Properties predicted by machine learning.

ML-r2SCAN+rVV10 run on Ge29Sb30S41 glass (remark: a learned potential made the glass) finished: formation energy = -0.1 eV per atom
ML-r2SCAN with HSE06's shift run on amorphous Si63P37 oxide (remark: a learned potential made the glass; this method failed a lab check) finished: predicted optical gap E_opt from Tauc extrapolation = 7.7 eV
an ML model of a dielectric-dependent hybrid + SOC run on junction between β-AlIn0.25Ga0.75O3 and β-Al1.5Ga0.5O3, (001) orientation, at the in-plane lattice constant of β-AlGaO3 (remark: this method failed a lab check) finished: VBO (β-AlIn0.25Ga0.75O3 − β-Al1.5Ga0.5O3) = 0.2 eV
ML-DFT (r2SCAN) run on BeAlBO4(101) surface [Cmcm] finished: VBM depth below vacuum = 7.1 eV